{"formula": "Sc5Ti2B13", "sg": "Pm", "xc": "ML-r2SCAN", "shear modulus G [GPa]": 195}
{"formula": "Zn0.4375Hg0.5625S–AlP0.5625As0.4375 heterointerface on a (001) GaAs substrate", "xc": "ML-HSE06 + spin-orbit coupling", "remark": "this method failed a lab check", "VBO (Hg0.5625Zn0.4375S − AlAs0.4375P0.5625) [eV]": -0.34}